ML-DFT-r2SCAN gives NiY₄Ge₄Se₅ (space group Cmmm) a plasma energy of 3.4 eV. ML-r²SCAN+rVV10 gives amorphous La46N35Al19 oxide (remark: a learned potential made the glass) an E of 70 GPa. ML-DFT-r2SCAN gives the Ta₃Zr₂Ge₄(121) surface (space group Pnma) a vacuum work function of 4.3 eV. ML-r²SCAN with HSE06 band edges gives ScGe on Si(111) (remark: this method failed a lab check) an Ec − EF at the interface of 0.3 eV. ML-r²SCAN+rVV10 with HSE06 band edges gives HfSe₃(001) [P2₁/m]/Si(111) [Fd3̄m], fit 2 a ΔEv (HfSe₃ relative to Si) of 0.0 eV. an ML model of the study of a defect (r²SCAN, against HSE06's band edges) predicts that a substitutional N impurity at the S site in Tl₂ZnAg₂S₅ (space group Cm) (remark: further charges may be stable) has a defect formation energy for a midgap Fermi level, minimized over the allowed atomic chemical potentials of 3.8 eV. ML-DD-RSH-CAM predicts that S vacancy in La2Hg2O2TeS (space group P4mm) (remark: further charges may be stable) has a (+1/0) thermodynamic transition level above the valence band edge of 0.5 eV. an ML model of a dielectric-dependent hybrid+SOC predicts that the β-Ga₀.₇₅Al₁.₂₅O₃/β-Al₁.₂₅In₀.₂₅Ga₀.₅O₃ heterojunction on a (2̄01) β-Al₀.₇₅In₀.₅Ga₀.₇₅O₃ substrate (remark: this method failed a lab check) has a ΔEc (β-Al₁.₂₅In₀.₂₅Ga₀.₅O₃ relative to β-Al₁.₂₅Ga₀.₇₅O₃) of -0.2 eV. an ML model of the study of adsorption in HSE06+D4 (starting from r²SCAN's structures) gives the Ta₃HoO₉(011) surface (space group P2₁/m) an E_ads(Cl) from HSE06+D4 of 0.8 eV. ML-DFT-r2SCAN predicts that Zn₃Cd₃Cs₄Si₂Se₁₂ (space group P1̄) (temperature: 300) has an isotopically pure average lattice thermal conductivity at room temperature (r2SCAN, BTE) of 0.4 W m⁻¹ K⁻¹. ML-DFT-HSE06 gives As on Ge's site in Ge (space group Fd-3m) (remark: further charges may be stable) a (+1/0) thermodynamic transition level above the valence band edge of 0.9 eV. ML-r²SCAN with HSE06 band edges gives a Ni₃Ga contact on GaN(0001) (remark: this method failed a lab check) an Ec − EF at the interface of 1.3 eV.